A fitted model's guesses (not calculations):

[ML-r2SCAN meta-GGA] Ba₃Ge₂Zn₄ (C2/m): ħω_p = 2.39 eV
[ML-r2SCAN meta-GGA] BHg₂Rh₂ (Cmcm): ħω_p = 4.28 eV
[ML-r2SCAN meta-GGA] Pt₂Zr₁₃ (P1̄): ħω_p = 2.18 eV
[ML-r2SCAN+rVV10] Ba₆S₅ (C2/m): ħω_p = 1.79 eV
[ML-r2SCAN meta-GGA] CaCuS₂Sn (P2₁/m): ħω_p = 2.63 eV
[ML-r2SCAN meta-GGA] Mg₅PtZn₄ (P4/mmm): ħω_p = 7.32 eV
[ML-r2SCAN meta-GGA] Au₂V₂Zn₅ (P1̄): ħω_p = 2.75 eV
[ML-r2SCAN meta-GGA] ZrCrMn (R32): ħω_p = 1.95 eV
[ML-r2SCAN meta-GGA] Al₆Ga₆MgTb₄ (Im3̄m): ħω_p = 4.15 eV
[ML-r2SCAN+rVV10] WOsTeSeS2 (P3m1): ħω_p = 0.63 eV
[ML-r2SCAN+rVV10] Au₃K₃SbTe₂ (P4/m): ħω_p = 2.68 eV
[ML-r2SCAN meta-GGA] MnSe₄SiTa (P4/mmm): ħω_p = 2.62 eV
[ML-r2SCAN+rVV10] AsBa₄Co₂Se₁₄Ta₄ (P3̄m1): ħω_p = 1.32 eV
[ML-r2SCAN meta-GGA] Co₄Fe₅Ge (C2/m): ħω_p = 5.11 eV
[ML-r2SCAN meta-GGA] SnYZn (P6₃/mmc): ħω_p = 2.34 eV
[ML-r2SCAN meta-GGA] Hf2GeN4 (Fd-3m): ħω_p = 1.26 eV
[ML-r2SCAN meta-GGA] Nb₄Ti₄Zn (Fmmm): ħω_p = 3.45 eV
[ML-r2SCAN meta-GGA] AsNb₆S₁₃Tl₄Zr₄ (P1): ħω_p = 1.74 eV
[ML-r2SCAN meta-GGA] Bi₃La₂Pt₅ (Ibam): ħω_p = 2.57 eV
[ML-r2SCAN meta-GGA] CoHoSi₂ (Cmcm): ħω_p = 4.84 eV
[ML-r2SCAN meta-GGA] Ba4Ga15Sn3Pt4Au5 (Cc): ħω_p = 2.83 eV
[ML-r2SCAN meta-GGA] AlC₂LaNSY₄ (Pm): ħω_p = 2.58 eV
[ML-r2SCAN meta-GGA] MgZr₂ (R3̄m): Drude plasma frequency calculated with r2SCAN = 3.44 eV
[ML-r2SCAN+rVV10] AgInMnTe₃ (P2₁/m): ħω_p = 1.60 eV